Ag4Al2Ca5Rh (I4/mmm) by ML-r2SCAN => interband contribution to ε2 at 5 eV 3.66